Properties predicted by machine learning for materials that may not exist (not first-principles results)

According to ML-r²SCAN+rVV10, I-42m Cu2ZnGeS4(001) on P-31m PbSb2O6(10-12) (remark: this method failed a lab check) has an interface separation energy of 0.64 J m-2.

According to ML-r²SCAN+rVV10, tetragonal MgF2(110) on top of cubic BaSnO3(110) (remark: this method failed a lab check) has an interface separation energy of 1.39 J m-2.

At the ML-r²SCAN+rVV10 level, rhombohedral Bi2Te2S(0001) on top of cubic Ca3BiN(100) (remark: this method failed a lab check) shows an interface separation energy of 0.68 J m-2.

According to ML-r²SCAN+rVV10, fluorite CaF2(111) on top of cubic OsSi(100) (remark: this method failed a lab check) has an interface separation energy of 0.74 J m-2.

According to ML-r²SCAN+rVV10, tetragonal SrO2(001) on top of orthorhombic SrHfO3(010) (remark: this method failed a lab check) has an interface separation energy of 1.00 J m-2.

According to ML-r²SCAN+rVV10, hexagonal LaCu2(10-11) on top of trigonal SnS2(0001) (remark: this method failed a lab check) has an interface separation energy of 2.64 J m-2.

According to ML-r²SCAN+rVV10, fcc Pt(111) on top of rhombohedral Sb2TeSe2(0001) (remark: this method failed a lab check) has an interface separation energy of 1.37 J m-2.

According to ML-r²SCAN+rVV10, rhombohedral TlBiTe2(10-14) on top of trigonal CaZn2P2(0001) (remark: this method failed a lab check) has an interface separation energy of 0.58 J m-2.